Surrogate-model predictions

formula	functional	work of separation [J m-2]
orthorhombic potassium niobate (010) on an orthorhombic calcium zirconate (100) substrate	ML-estimated r²SCAN+rVV10	2.7